Estimates, from a fitted model

For each compound: ML-estimated room-temperature thermal conductivity [W/(m K)]; ML-estimated temperature of fusion [kelvins]
Rb2SnTe2O6: 1.42, 1100
KYbGe2O6 (space group Pm-3m, no. 221): 5.0, 1700
Rb3VSe4: 0.73, 990
As2ZnSe4: 1.20, 740
NaYb0.97Er0.03F4: 2.63, 1300
CuBiSe2 (space group Pnma, no. 62): 0.70, 900
Hg(GaTe2)2: 1.26, 1000
Tl2Zn4V4S15 (space group C2/c, no. 15): 1.02, 1000
KCaF3: 4.44, 1400
HgTiS3: 0.81, 1100
CuCo0.76Sn1.24S4: 1.46, 1100
Ba0.7Sr0.3Br2: 0.64, 1100
Fe3Te4: 3.35, 1100
Gd3.2Sc0.8S6: 1.23, 1800
Y2SiSe5: 1.22, 1500
HfS1.5Se0.5: 5.7, 1700
Cd0.86Cu0.14I: 0.487, 710
Ag3VS4: 0.82, 1000
MoFe3 (space group Pmmn, no. 59): 15.4, 1600
PbS0.79O0.21: 1.42, 1200
Cu0.68Ag0.3In0.9Sn0.1Te2: 1.32, 960
ErCa4B3S10: 1.38, 1300
CuBiSeO0.45S0.55: 0.68, 1100
Sr2Li3F7: 2.83, 1200
YGa2Sb3: 6.9, 1100
Al0.24Ga0.76N: 34.8, 2300
Li2Mn2Zn3Si3As8: 3.49, 1200
Er2Yb2Tm2Si6O21: 4.06, 2200
RbTlAgI3: 0.214, 650
CaYPbS3F: 1.32, 1500
KMn2As2HS9: 1.36, 800
K2PbI4: 0.410, 760